Surrogate-model predictions for known or invented materials (not calculations).

In0.3125Al0.375Ga0.3125As/AlGaAs (Al fraction 0.8125), coherently strained to (110)-oriented InP; ML-HSE06 + spin-orbit coupling (remark: this method failed a lab check); electron barrier from the first layer into the second: 0.4 eV
Ge/Hg0.4375Zn0.4375Cd0.125S on Si0.75Ge0.25(110); ML-HSE06 + spin-orbit coupling (remark: this method failed a lab check); electron barrier from the first layer into the second: -0.6 eV
InGaAs (In fraction 0.8125)/aluminum arsenide, coherently strained to (001)-oriented In0.75Al0.25As; ML-HSE06 + spin-orbit coupling (remark: this method failed a lab check); electron barrier from the first layer into the second: 0.8 eV
In0.25Al0.75As/InAs0.25P0.75 on In0.625Al0.375P(001); ML-HSE06 + spin-orbit coupling (remark: this method failed a lab check); electron barrier from the first layer into the second: -0.6 eV
CdSeTe (Te fraction 0.375)/AlGaSb (Al fraction 0.375), coherently strained to (110)-oriented GaSb; ML-HSE06 + spin-orbit coupling (remark: this method failed a lab check); electron barrier from the first layer into the second: 0.8 eV
GaAsP (P fraction 0.4375)/InGaP (In fraction 0.4375), coherently strained to (110)-oriented GaAs; ML-HSE06 + spin-orbit coupling (remark: this method failed a lab check); electron barrier from the first layer into the second: 0.0 eV
InGaSb (In fraction 0.5)/AlGaAs (Al fraction 0.3125), coherently strained to (001)-oriented InP; ML-HSE06 + spin-orbit coupling (remark: this method failed a lab check); electron barrier from the first layer into the second: -0.1 eV
Al0.5Ga0.5As0.875Sb0.125/In0.125Ga0.875As0.8125P0.1875, coherently strained to (001)-oriented GaAs; ML-HSE06 + spin-orbit coupling (remark: this method failed a lab check); electron barrier from the first layer into the second: -0.4 eV
In0.8125Ga0.1875As0.8125Sb0.1875/Zn0.375Mg0.625Se0.875Te0.125, coherently strained to (001)-oriented In0.375Al0.625P; ML-HSE06 + spin-orbit coupling (remark: this method failed a lab check); electron barrier from the first layer into the second: 0.8 eV
In0.625Al0.0625Ga0.3125As/In0.3125Al0.5625Ga0.125As0.4375Sb0.5625 on InP(001); ML-HSE06 + spin-orbit coupling (remark: this method failed a lab check); electron barrier from the first layer into the second: 0.9 eV
In0.9375Ga0.0625As0.9375Sb0.0625/In0.125Ga0.875As0.4375Sb0.5625 on GaAs(001); ML-HSE06 + spin-orbit coupling (remark: this method failed a lab check); electron barrier from the first layer into the second: 0.7 eV
In0.4375Ga0.5625As/MgS0.25Se0.75 on InP(001); ML-HSE06 + spin-orbit coupling (remark: this method failed a lab check); electron barrier from the first layer into the second: 1.0 eV
In0.125Ga0.875As0.8125P0.1875/GaAsSb (Sb fraction 0.6875), coherently strained to (001)-oriented In0.125Ga0.875As; ML-HSE06 + spin-orbit coupling (remark: this method failed a lab check); electron barrier from the first layer into the second: 0.3 eV
gallium antimonide/CdMgS (Cd fraction 0.5625), coherently strained to (001)-oriented InP; ML-HSE06 + spin-orbit coupling (remark: this method failed a lab check); electron barrier from the first layer into the second: -0.4 eV
In0.0625Al0.9375As/Al0.125Ga0.875Sb on GaAs(110); ML-HSE06 + spin-orbit coupling (remark: this method failed a lab check); electron barrier from the first layer into the second: -0.1 eV
GaAsSb (Sb fraction 0.3125)/In0.375Al0.125Ga0.5As, coherently strained to (001)-oriented In0.5Al0.5As; ML-HSE06 + spin-orbit coupling (remark: this method failed a lab check); electron barrier from the first layer into the second: -0.1 eV